Note: every value here is a machine-learned estimate of the named method's result; none was calculated or measured. Some random noise has been added.

The work of separation that ML-r2SCAN assigns to the Sb(0001)/HfO2(-111) (baddeleyite structure) stack with P at 9.9 atoms per nm² between the layers (remark: not checked against measurements) is about 0.35 J/m².
The value we adopt for the ML-r2SCAN separation energy per unit area (after relaxation, impurity kept on the side that minimizes the energy) of rhombohedral MoB2-type MoB2(01-12) coated with CuZn(110), with 0.72 ML of B at the boundary (remark: not checked against measurements) is 2.5 J/m².
Within the ML-r2SCAN+rVV10 approximation, the relaxed work of separation for the Cd(0001)-on-Al-ended 211 MAX-type Ti2AlN(0001) interface carrying S at a dose of 7.5e14 cm^-2 (remark: this method has passed no lab check, and failed one on pairs that react) takes the value 0.49 J/m².
Going by ML-r2SCAN+rVV10, the relaxed work of separation (impurity left on the energetically preferred surface) for Ag(001)/In2O3(0001) (corundum structure) with 0.90 ML of Cl between film and substrate (remark: this method failed a lab check: a work of adhesion's change between two substrates) should be 0.5 J/m².
The ML-r2SCAN data give the separation energy per unit area (after relaxation, impurity kept on the side that minimizes the energy) for an overlayer of Cu(111) on Ta3N5(011) (pseudobrookite structure) with 11.6 atoms/nm² of H at the buried interface (remark: not checked against measurements) as 0.8 J/m².
In the ML-r2SCAN+rVV10 description of a layer of Pd(111) on a substrate of rutile-type TiO2(101) with Ti at 7.0 atoms per nm² sandwiched between them (remark: this method failed a lab check: a work of adhesion's change between two substrates), the work of separation after relaxation is 3.05 J/m2.
Here the relaxed work of separation (cost per unit area of detaching the film, with the impurity on the more favourable face) for the interface between Pt(111) and fluorite-type CaF2(111) containing 9.0e14 B atoms per square centimetre (remark: not checked against measurements) is given by ML-r2SCAN as 0.66 J/m2.
Property: relaxed work of adhesion; system: the Bi(0001)/V-ended 211 MAX-type V2AlC(0001) boundary decorated with 1.4e15 P atoms per square centimetre (remark: this method has passed no lab check, and failed one on pairs that react); ML-r2SCAN+rVV10 value: about 0.37 J/m2.
